crystal	space group	system	theory	remark	result
Mg	Fm-3m	isolated Y impurity	ML-r²SCAN	-	enthalpy of dissolution of the solute from its elemental form 0.11 eV
hexagonal molybdenum diselenide (0001) with a cubic iron (100) overlayer	-	-	ML-r2SCAN+rVV10 with HSE06 band edges	this method failed a lab check	n-type SBH 0.53 eV
YLaGe2O7	C2	-	ML-r²SCAN	-	static εr 11.6
junction between In0.125Al0.875As0.25Sb0.75 and aluminum antimonide on a (001) InP substrate	-	-	ML-HSE06+SOC	this method failed a lab check	VBO (In0.125Al0.875As0.25Sb0.75 − AlSb) -0.10 eV
ordered Zn2Ga0.5Al0.5AsSe2	C2	neutral Se vacancy defect, Se-rich	ML-r2SCAN+rVV10	-	formation energy 3.73 eV
W3Sb	Pm-3n	(100) slab	ML-r²SCAN	-	surface energy γ 1.88 J/m²
Y3O3Se	R-3	-	ML-r²SCAN	-	static εr 14.9
Pd2CuAl	P4/mmm	-	ML-r²SCAN	-	predicted E_gap 0.00 eV